Estimated by a model fitted to DFT

tetragonal Co2B(101) deposited on D8m W5Si3(100) was studied in estimated r2SCAN+rVV10, where its work of separation equals 3.14 J/m^2.

B2 NdZn(100) deposited on hexagonal Zr5Al3C(10-10) was studied in estimated r2SCAN+rVV10, where its work of separation equals 2.62 J/m^2.

Fm-3m Au(111) on P63/mmc MnAs(10-10) was studied in estimated r2SCAN+rVV10, where its work of separation equals 1.49 J/m^2.

hexagonal MnBi(10-10) deposited on C11b TaNi2(112) was studied in estimated r2SCAN+rVV10, where its work of separation equals 2.5 J/m^2.

cubic TmAu(110) deposited on orthorhombic LiC(011) was studied in estimated r2SCAN+rVV10 (remark: this method failed a lab check: work of separation), where its work of separation equals 1.03 J/m^2.

trigonal SiTe2(0001) deposited on distorted antiperovskite Ca3AsN(100) was studied in estimated r2SCAN+rVV10 (remark: this method failed a lab check: work of separation), where its work of separation equals 0.87 J/m^2.

Within estimated r2SCAN+rVV10, tetragonal TaMoN(001) deposited on cubic Ca(100) is found to have a work of separation of 1.36 J/m^2.

cubic Na2Se(110) deposited on tetragonal Si3Ge(112) [diamond structure (110)] was studied in estimated r2SCAN+rVV10, where its work of separation equals 0.82 J/m^2.

cubic PtP2(110) deposited on mullite-type Bi2Al4O9(010) was studied in estimated r2SCAN+rVV10, where its work of separation equals 0.76 J/m^2.

Within estimated r2SCAN+rVV10, Pb(111)/C40-structured NbSi2(0001) (remark: this method has passed no lab check, and failed one on pairs that react) is found to have a work of separation of 1.6 J/m^2.

Within estimated r2SCAN+rVV10, hexagonal MoP(0001) deposited on hexagonal ZnO(0001)A (remark: this method failed a lab check: work of separation) is found to have a work of separation of 3.54 J/m^2.

cubic Pd13Te3(111) deposited on C54 RuAl2(001) was studied in estimated r2SCAN+rVV10 (remark: this method failed a lab check: work of separation), where its work of separation equals 3.38 J/m^2.